Rough figures, taken from calculations and perturbed at random

approximate HSE predicts that the C-Sb pair (CGe–SbGe) in diamond-cubic Ge has a pair binding energy for C(Ge)× + Sb(Ge)• ⇌ (C(Ge)-Sb(Ge))• (energy cost of separating the pair) of 0.12 eV.

approximate HSE gives the As-O pair (As(Si)–O(i)) in low quartz (O2Si) (remark: the host may rearrange around As_Si–O_i(-3); As_Si–O_i(-3) may not be converged) a pair binding energy for As(Si)′ + O(i)′′ ⇌ (As(Si)-O(i))′′′ (energy cost of separating the pair) of -1.27 eV.

approximate HSE predicts that the C-O pair (CSi–ON) in β-N4Si3 (remark: the host may rearrange around O_N(0)) has a pair binding energy for neutral pair from neutral constituents (energy cost of separating the pair) of 2.76 eV.

approximate HSE gives a carbon–silicon divacancy (VC–VSi) in 3C-CSi a (+/0) defect level above the top of the valence band of 1.24 eV.

approximate HSE gives the Al-Al pair (AlGe–AlGe) in rutile GeO2 a (-/2-) defect level above the top of the valence band of 1.26 eV.

approximate HSE gives the Ge-Zr pair (GeGa–ZrGa) in β-Ga2O3 in C2/m, no. 12 (remark: at or just beyond a band edge in HSE06) a (2+/0) defect level above the top of the valence band of 4.69 eV.

approximate HSE gives the N-N pair (NO–NO) in hafnon (HfO4Si) (remark: the host may rearrange around N_O–N_O(+3)) a pair binding energy for N(O)• + N(O)•• ⇌ (N(O)-N(O))••• (energy cost of separating the pair) of 4.17 eV.

approximate HSE predicts that a vacancy of Al next to interstitial H in zinc-blende AlAs in F-43m (remark: v_Al–H_i can rearrange into a lower defect) has a (-/2-) defect level above the top of the valence band of 1.21 eV.

approximate HSE predicts that the Y-Zr pair (YHf–ZrHf) in orthorhombic HfO2 in Pca21, no. 29 has a (+/0) defect level above the top of the valence band of -0.02 eV.

approximate HSE predicts that a Ba substitutional on Zr (BaZr) in baddeleyite (O2Zr) (remark: the host may rearrange around Ba_Zr(+1); a lower state of Ba_Zr(+1) may be missing; the host may rearrange around Ba_Zr(0)) has a (+/0) defect level above the top of the valence band of 0.9 eV.

approximate r²SCAN gives Mo(i) migration in zincblende AsGa (neutral charge state) (remark: If the spin changes on the way, to 4 unpaired electrons, the barrier in r2SCAN could be as low as 1.26 eV; If the spin changes on the way, to 4 unpaired electrons, the barrier in HSE06 could be as low as 1.27 eV; If the spin changes on the way, to 2 unpaired electrons, the barrier in r2SCAN in the smaller cell could be as low as 1.69 eV) a 3D migration energy barrier E_m of 2.02 eV.

approximate HSE predicts that the W-vacancy pair (WHf–VZr) in monoclinic HfO4Zr in Pc, no. 7 (an ordered alloy) (remark: some electrons of W_Hf–v_Zr(-7) may be the host's own; W_Hf–v_Zr(-7) may not be converged; a level of W_Hf–v_Zr may be missing) has a (4-/7-) defect level below the bottom of the conduction band of 0.57 eV.

approximate HSE predicts that B on Al's site next to a vacancy of N in wurtzite AlN in P63mc (remark: B_Al–v_N can rearrange into a lower defect) has a pair binding energy for B(Al)× + V(N)•• ⇌ (B(Al)-V(N))•• (energy cost of separating the pair) of 1.13 eV.

approximate r²SCAN predicts that migration of the Zn(Co)–V(Co) pair in hcp Co has a migration energy barrier E_m parallel to the (0 0 1) plane of 0.67 eV.

approximate HSE predicts that the Sn-W pair (SnIn–WIn) in c-In2O3 has a pair binding energy for Sn(In)• + W(In)••• ⇌ (Sn(In)-W(In))•••• (energy cost of separating the pair) of -1.26 eV.

approximate HSE predicts that Cl on O's site next to Mg on Al's site in α-Al2O3 in R-3c has a pair binding energy for Cl(O)• + Mg(Al)′ ⇌ (Cl(O)-Mg(Al))× (energy cost of separating the pair) of 0.57 eV.